Estimates for ideal, clean interfaces

With ML-r2SCAN+rVV10, we obtain for hexagonal Co(0001) on top of tetragonal Mn$_2$Au(103) a work of separation of 3.69 J/m².
Calculations on tetragonal NbPd$_3$(112) on top of hexagonal Ta$_4$AlC$_3$(0001) with ML-r2SCAN+rVV10 yield a work of separation of 4.55 J/m².
Calculations on the Os(0001)/NiSi(210) (MnP structure) interface with ML-r2SCAN+rVV10 (remark: this method has passed no lab check, and failed one on pairs that react) yield a work of separation of 4.11 J/m².
Calculations on hexagonal Ti$_2$InN(0001) on top of bcc Ta(110) with ML-r2SCAN+rVV10 yield a work of separation of 5.05 J/m².